Rough figures, taken from calculations and perturbed at random

Within approximate HSE06 hybrid DFT, As on Si's site next to a vacancy of Si in diamond cubic Si [Fd-3m] (remark: the host may rearrange around v_Si(-2)) is found to have an Eb (positive if bound) for As_Si^+ + V_Si^2- -> (As_Si-V_Si)^- of 1.72 eV.
Ge substituting for Al complexed with S substituting for N (GeAl–SN) in w-AlN was studied in approximate HSE06 hybrid DFT, where its Eb (positive if bound) for Ge_Al^- + S_N^0 + e⁻ -> (Ge_Al-S_N)^2- equals 0.94 eV.
C substituting for O complexed with C substituting for O (CO–CO) in alpha-Al2O3 [R-3c, no. 167] was studied in approximate HSE06 hybrid DFT (remark: a level of C_O–C_O may be missing), where its Eb (positive if bound) for C_O^- + C_O^0 -> (C_O-C_O)^- equals 2.6 eV.
Lu substituting for Hf complexed with N substituting for O (LuHf–NO) in baddeleyite-type HfO2 was studied in approximate HSE06 hybrid DFT, where its Eb (positive if bound) for neutral pair from neutral constituents equals 1.28 eV.
Within approximate HSE06 hybrid DFT, C substituting for Ga complexed with Cd substituting for Ga (CGa–CdGa) in wurtzite GaN is found to have an Eb (positive if bound) for C_Ga^+ + Cd_Ga^0 -> (C_Ga-Cd_Ga)^+ of 1.48 eV.
N substituting for O complexed with N substituting for O (NO–NO) in monoclinic HfZrO4 [Pc, no. 7] (ordered alloy phase) was studied in approximate HSE06 hybrid DFT, where its Eb (positive if bound) for N_O^- + N_O^- -> (N_O-N_O)^2- equals 0.26 eV.
Within approximate HSE06 hybrid DFT, S on O's site next to Zn on Ga's site in beta-Ga2O3 [C2/m] is found to have an Eb (positive if bound) for S_O^0 + Zn_Ga^- -> (S_O-Zn_Ga)^- of 0.23 eV.
Within approximate HSE06 hybrid DFT, Zr substituting for Si complexed with a Si monovacancy (ZrSi–VSi) in α-quartz SiO2 (remark: Zr_Si–v_Si(-4) can rearrange into a lower defect; Zr_Si–v_Si(-4) has rearranged away from the named sites; Zr_Si–v_Si(-4) may not be converged; Zr_Si–v_Si can rearrange into a lower defect; v_Si(-4) may not be converged) is found to have an Eb (positive if bound) for Zr_Si^0 + V_Si^4- -> (Zr_Si-V_Si)^4- of 1.39 eV.